These calculated values have been blurred a little, so none is exact.

For the work of separation W_sep without relaxation for a film of crystalline VWC2 on Al2O3, with 7 interfacial O atoms per nm² (remark: a learned potential made the glass), the approximate DFT-r2SCAN value is about 2.1 J m⁻².
The vacancy formation energy for diffusion of the Mg_Ru-V_Ru complex in Ru (ruthenium) (P6_3/mmc, No. 194, hcp), according to approximate DFT-r2SCAN, is 2.7 eV.
Entry for tetragonal YSi2(001) grown on cubic PrMg2(100): approximate r2SCAN+rVV10 work of interfacial separation = 1.86 J m⁻².
The value we adopt for the approximate DFT-HSE06 dopant energy at the interface relative to that in bulk In0.5Ga0.5P of Mg replacing Al, Ga or In at the interface of In0.5Al0.5P grown on (001) In0.5Ga0.5P (1.55 x 10^14 cm^-2) is about 0.07 eV.
In the approximate r2SCAN with HSE06 band edges description of FeCo2Si on Si(111) (remark: this method failed its lab check), the hole Schottky barrier is 1.2 eV.
With the approximate PBE0 functional, the complex binding energy ((Hf_Al–V_Al)^+ formed from Hf_Al^+ + V_Al^0, > 0 is attractive) for Hf on Al's site next to a vacancy of Al in rhombohedral LaAlO3 (R-3c) (remark: the host may rearrange around Hf_Al–v_Al(+1)) works out to -0.1 eV.
